Here, K2U2Mo3O16 has an ML-estimated average volume per atom of 17.11 Å³.